Values estimated by a neural network for real and hypothetical materials.

With ML-r2SCAN, we obtain for tetragonal MgPdO₃ in I4/mcm an E_CB2 − E_CB1 of 0.14 eV. With ML-r2SCAN, we obtain for CsKGa2F8 in I-4 an E_CB2 − E_CB1 of 2.66 eV. With ML-r2SCAN, we obtain for cubic Ba₂CuWO₆ in Fm3̄m an E_CB2 − E_CB1 of 2.01 eV. With ML-r2SCAN, we obtain for tetragonal Pb₃Mg₃(TeO₆)(CrO₄)₂ in I4 an E_CB2 − E_CB1 of 0.08 eV.